# Output of a DFT surrogate for materials that may not exist (not simulated directly)

Calculations on the (021) face of monoclinic MgTi₅C₆ [#12] with ML-DFT-r2SCAN yield a ΔE_CO* (r2SCAN) of -1.91 eV.

Calculations on amorphous Si32Na30Mo28Sn10 oxide with ML-r²SCAN+rVV10 (remark: a learned potential made the glass) yield a tensile modulus of 47.2 GPa.

With ML-DFT-r2SCAN, we obtain for trigonal CsRbPtF₆ [#156] an effective mass of electrons of 7.3 m₀.

With ML-r²SCAN+rVV10, we obtain for a-Se₉₆Si₄ (remark: a learned potential made the glass) a tensile modulus of 11.3 GPa.

Calculations on tetragonal Ta₂VRu₆Si₃ [#139] with ML-DFT-r2SCAN yield a bulk modulus B0 of 281 GPa.

With ML-DFT-r2SCAN, we obtain for Zr36Au17BC18 [P-6m2] an unscreened plasma frequency of 2.26 eV.

With ML-DFT-r2SCAN, we obtain for the (11-20) surface of Tl2MoO3(TeO3) [R3m] an ionization potential of 6.28 eV.

Calculations on hexagonal RbZn₂Ti₃N₆ [#194] with ML-DFT-r2SCAN yield a bulk modulus B0 of 168 GPa.

Calculations on Alᵢ migration in rhombohedral Be₇Al₂C₂N₄ [#167] (ion charge: 2, path: the easiest) with ML-HSE06 on a learned potential's paths yield an activation barrier for hopping of 1.08 eV.

With ML-DFT-r2SCAN, we obtain for monoclinic Ca₂GaGeSiN₅ [#4] a high-frequency dielectric constant ε∞ (r2SCAN) of 4.90.

Calculations on amorphous Hf83Ge17 oxynitride with 32% N with ML-r²SCAN+rVV10 (remark: a learned potential made the glass) yield a ρ of 9.06 g/cc.

With ML-r²SCAN+rVV10, we obtain for monolayer HfSe2 on ZrTe2 a work of separation without relaxation of 0.24 J/m^2.

Calculations on a-La₂O₃–Nb₂O₅–HfO₂–Bi₂O₃ (50 mol% La₂O₃, 17.5 mol% Nb₂O₅, 24.6 mol% HfO₂, 7.9 mol% Bi₂O₃) with ML-r²SCAN+rVV10 (remark: a learned potential made the glass) yield a tensile modulus of 83 GPa.

With ML-DFT-r2SCAN, we obtain for the Mg–Zn antisite pair in trigonal ordered Mg₀.₁₂₅Zn₀.₈₇₅O [#156] (charge: 0) a close anti-site pair energy of -0.11 eV.

With ML-r²SCAN+U, we obtain for monoclinic Ca₂YMoO₆ [#14] (remark: without LO-TO splitting) a highest Γ-point phonon frequency of 766 cm^-1.

With ML-DFT-r2SCAN, we obtain for the (405̄) face of monoclinic Sc₂Pd₂Zn₃ [#12] a specific surface energy of 1.39 J/m^2.

With ML-DFT-r2SCAN, we obtain for a-Nb₂O₅-Ga₂O₃ (molar ratio 92:8) (remark: a learned potential made the glass) an εs of 22.2.

With ML-DFT-r2SCAN, we obtain for Sc₂Pt on an InP (001) substrate an energy per unit interface area of -0.73 J/m^2.

Calculations on a-Se₄₃Ge₃₀Te₂₇ with ML-r²SCAN+D3 (remark: a learned potential made the glass) yield a formation energy of -0.08 eV/atom.

Calculations on cubic CaN [#217] with ML-DFT-PBEsol yield a bulk modulus B0 of 71 GPa.

With ML-r²SCAN+rVV10, we obtain for monoclinic La₄Bi₂PTe [#10] a predicted band gap Eg of 0.00 eV.

With ML-DFT-r2SCAN, we obtain for the (101̄7) face of rhombohedral Cs₂MgN [#166] a vacuum work function of 1.93 eV.

With ML-DFT-r2SCAN, we obtain for the (101) face of tetragonal Mn₃Co₂Ge₇Pt [#87] a vacuum work function of 4.55 eV.

With ML-DFT-r2SCAN, we obtain for cubic Cs₂CrFe₃As₄ [#217] a shear modulus μ of 27.2 GPa.

With ML-DFT-r2SCAN, we obtain for the (0001) face of rhombohedral Zr₉Sn₃C₈ [#166] a specific surface energy of 0.55 J/m^2.

Calculations on a hcp Tl (101̄0)/hexagonal Hf₅Al₃N (101̄0) stack with ML-r²SCAN+rVV10 (remark: this method failed a lab check) yield an ideal work of separation of 1.74 J/m^2.

With an ML model of the study of adsorption in HSE06+D4 (starting from r²SCAN's structures), we obtain for the (11̄1) face of triclinic ordered HfGe₀.₁₂₅Si₀.₈₇₅ [#2] an adsorption energy ΔE_H calculated with HSE06+D4 of -0.32 eV.

Calculations on CdTe/InP on ZnTe(001) with ML-HSE06 with spin–orbit coupling (remark: this method failed a lab check) yield a CBO (InP − CdTe) of -0.55 eV.

With ML-DFT-r2SCAN, we obtain for the (101̄0) face of hexagonal NdBN₃Na₃ [#176] (remark: 4f levels left out) an ionization potential of 2.30 eV.

With ML-r²SCAN+rVV10, we obtain for triclinic Zn₃As₄PbSe₄S₃ [#2] a ΔHf of -0.47 eV/atom.

With ML-r²SCAN+rVV10, we obtain for an orthorhombic Ti₉Se₂ (010)/cubic SrO (100) stack (remark: this method failed a lab check) an ideal work of separation of 1.03 J/m^2.

With ML-DD-r²SCANH with spin-orbit coupling, we obtain for cubic ZrIrAs [#216] a predicted band gap Eg of 0.83 eV.